| Formula | Space group | Functional | Result |
|---|---|---|---|
| monoclinic S₄SbSrTl | P2₁/m | ML-r2SCAN+rVV10 and r2SCAN | total infrared absorption intensity 1750 km/mol |
| hexagonal AlGd₃S₇Sr | P6₃ | ML-r2SCAN and HSE06 | elastic stiffness C12 32 GPa |